Mg3Ni18B2W (Cmm2) by ML-r2SCAN meta-GGA -> elastic stiffness C33 299 GPa
Y2TiCo4P3 (P-4m2) by ML-r2SCAN meta-GGA -> elastic stiffness C33 265 GPa
Y4ZrMnSb9 (I4/mmm) by ML-r2SCAN+rVV10 -> elastic stiffness C33 102 GPa
SrNb2Si4O14 (Pc) by ML-r2SCAN meta-GGA -> elastic stiffness C33 146 GPa
Sb(TeO3)Cl (Pnma) by ML-r2SCAN+rVV10 -> elastic stiffness C33 64 GPa
VPt7Ge2 (I4/mmm) by ML-r2SCAN meta-GGA -> elastic stiffness C33 302 GPa
TaW2 (I4/mmm) by ML-r2SCAN meta-GGA -> elastic stiffness C33 476 GPa
Co2PdGa3 (P4/mmm) by ML-r2SCAN meta-GGA -> elastic stiffness C33 229 GPa
HSmP4O12 (C2/c) by ML-r2SCAN meta-GGA -> elastic stiffness C33 93 GPa
Rh2Fe4Mg3 (P-3m1) by ML-r2SCAN meta-GGA -> elastic stiffness C33 239 GPa
GaSbPb2O5 (P-1) by ML-r2SCAN+rVV10 -> elastic stiffness C33 78 GPa
Ta9IrO8 (I41/amd) by ML-r2SCAN meta-GGA -> elastic stiffness C33 475 GPa
Ti2AgC (P-1) by ML-r2SCAN meta-GGA -> elastic stiffness C33 242 GPa
BaFe5Ni2 (Immm) by ML-r2SCAN meta-GGA -> elastic stiffness C33 124 GPa
La3Pd3Ga (C2/m) by ML-r2SCAN meta-GGA -> elastic stiffness C33 93 GPa
MgScCu8Re2 (C2/m) by ML-r2SCAN meta-GGA -> elastic stiffness C33 256 GPa
SiZn4 (I4/m) by ML-r2SCAN meta-GGA -> elastic stiffness C33 119 GPa
PdIr4Zn3 (I4/mmm) by ML-r2SCAN meta-GGA -> elastic stiffness C33 297 GPa
PtY2Pd4Sn4 (Immm) by ML-r2SCAN meta-GGA -> elastic stiffness C33 176 GPa
TiMn2SAs2 (P63/mmc) by ML-r2SCAN meta-GGA -> elastic stiffness C33 138 GPa
Sc6GeAu (P4/mmm) by ML-r2SCAN meta-GGA -> elastic stiffness C33 115 GPa
Y3SnGe3AsRh12 (R3m) by ML-r2SCAN meta-GGA -> elastic stiffness C33 269 GPa
MgZn2In2 (P-3m1) by ML-r2SCAN meta-GGA -> elastic stiffness C33 82 GPa
La3Sb15Pd6Rh7Au (P4/nmm) by ML-r2SCAN meta-GGA -> elastic stiffness C33 169 GPa